These calculated values have been blurred a little, so none is exact.

The binding energy of the complex for neutral defects (> 0 is attractive) that approximate HSE06 hybrid DFT assigns to an yttrium atom occupying a germanium lattice site adjacent to an yttrium atom occupying a germanium lattice site in hexagonal GeO2 (remark: Y_Ge can rearrange into a lower defect) is about 2.9 eV.
The electron barrier from Zn0.9375Cd0.0625S0.125Te0.875 into Cd0.3125Mg0.6875S that approximate HSE06 + SOC assigns to the Zn0.9375Cd0.0625S0.125Te0.875/Cd0.3125Mg0.6875S heterojunction, strained to InP (110) is about -0.6 eV.
In the approximate PBE0 description of an aluminum monovacancy adjacent to a magnesium atom occupying an aluminum lattice site in theta-Al2O3 (remark: Mg_Al–v_Al can rearrange into a lower defect), the binding energy of the complex for Mg_Al′ + V_Al× ⇌ (Mg_Al–V_Al)′ (> 0 is attractive) is about 0.05 eV.
Note that the approximate HSE06 hybrid DFT metastable charge-state transition level (2+/3+) referenced to the VBM for an oxygen monovacancy adjacent to a germanium atom occupying an yttrium lattice site in C-type Y2O3 is about 3.33 eV.
Going by approximate r2SCAN+rVV10 with HSE06 band edges, the hole barrier from AlAs into CaSnO3 for the cubic AlAs(110)/orthorhombic CaSnO3(001) heterojunction should be about 3.44 eV.
Approximate r2SCAN meta-GGA energy of segregation to the interface from within GaAs for interfacial Mg occupying Al or Ga lattice sites in the Al0.25Ga0.75As/GaAs(001) heterostructure (2D concentration of 0.78×10¹⁴ atoms per cm²): about 0.01 eV.
For Pnma Sb2S3(100) on Cmcm Sr2Ta2O7(010), we find the approximate r2SCAN+rVV10 with HSE06 band edges hole barrier from Sb2S3 into Sr2Ta2O7 to be about 1.60 eV.
Here the charge-state transition level (+/2+) referenced to the VBM for hydrogen in an interstitial position adjacent to a lanthanum atom occupying an aluminum lattice site in α-Al2O3 (R-3c, no. 167) is given by approximate HSE06 hybrid DFT as 0.61 eV.
The short answer is that the approximate r2SCAN meta-GGA unrelaxed work of separation for the interface between crystalline HfMoC2 and amorphous HfSiO4, with 2 O/nm² at the interface (remark: a learned potential made the glass) is about 1.85 J m⁻².
Q: What is the approximate HSE06 hybrid DFT metastable charge-state transition level (+/2+) referenced to the VBM for a phosphorus monovacancy adjacent to a cadmium atom occupying a gallium lattice site in cubic GaP? A: about 0.42 eV.
For the charge-state transition level (0/2+) under the CBM for an arsenic atom occupying a germanium lattice site adjacent to an arsenic atom occupying a germanium lattice site in rutile GeO2 (P42/mnm, no. 136), the approximate HSE06 hybrid DFT value is 0.65 eV.
